All values below are estimates from a machine-learned model of what the named method would give, not calculations or measurements. Some random noise has been added.

Applied to NiSi on SiGe(110) with bismuth occupying one Si site at the interface (remark: an idealized interface), surrogate DFT (r2SCAN) gives the minimum segregation energy (interface minus semiconductor interior, at the most favourable site) as -0.7 eV.
Surrogate hybrid DFT (HSE06) predicts the binding energy E_b for neutral pair from neutral constituents (positive means attraction) for a defect pair of a calcium monovacancy and calcium-site beryllium in CaF2 (Fm-3m, cubic) to be 1.0 eV.
Property: association energy (isolated defects minus complex) for neutral defects; system: the Mn-Zr pair (Mn(i)–Zr(i)) in C-type scandium sesquioxide; surrogate hybrid DFT (HSE06) value: 0.5 eV.
According to surrogate DFT (r2SCAN), the relaxed separation work (lower of the values for leaving the impurity on the film or on the substrate) for the K(110)/WSi2(001) boundary decorated with 5.7 atoms of hydrogen per square nanometre (remark: not checked against measurements) equals about 0.8 J/m^2.
Within the surrogate hybrid DFT (HSE06) approximation, the total binding energy for the vacancy-centred BSi2V cluster in diamond-cubic germanium (remark: all defects neutral) takes the value -0.1 eV.
Property: work of adhesion (energy per area to part the interface into relaxed surfaces, leaving the impurity where the energy is lower); system: ReB2(10-10) covered first with boron at 0.57 monolayer coverage and then with Ir(111) (remark: not checked against measurements); surrogate DFT (r2SCAN) value: 3.9 J/m^2.
For the binding energy (positive if they attract) (between neutral defects) for a complex of Sr at the Si position and Sc at the Hf position in hafnon (HfSiO₄), the surrogate hybrid DFT (HSE06) value is 1.4 eV.
For the ScGe/SiGe(001) heterointerface hosting aluminum substituting for Si (remark: an idealized interface), we find the surrogate DFT (r2SCAN) segregation energy (final minus initial energy as the dopant leaves the semiconductor interior for the best interface site) to be -1.3 eV.
